Values estimated by a neural network for known or invented materials (not simulated directly)

compound	space group	method	result
NaZnGa₃As₂Se₂	P3m1, no. 156	ML-r2SCAN+rVV10	Poisson coefficient 0.248
HfCoAl	P-62m	ML-DFT-r2SCAN	spin polarization ratio at the Fermi level 3 %
CaYSc4Sn2C2	P4/mmm	ML-DFT-r2SCAN	resistivity × MFP along the best axis 32.7 ×10⁻¹⁶ Ω m²
La₂CoPtN	P4/mmm, no. 123	ML-DFT-r2SCAN	second-order elastic constant C33 281 GPa
Ca₂NiSi₂	P2₁/m, no. 11	ML-DFT-r2SCAN	maximum local magnetic moment 0.149 Bohr magnetons
SrZrP₂	R3̄m, no. 166	ML-r2SCAN+rVV10	transverse speed of sound 3.57 km/s
Hf₂Ba₃C₄	P6₃/mmc, no. 194	ML-DFT-r2SCAN	reflectance R(λ_dip) 26.8 %
C8H8ClNO6	P-1	ML-r2SCAN+SOC	coefficient α of the SOC-induced valence-band spin splitting 0.0000 eV Å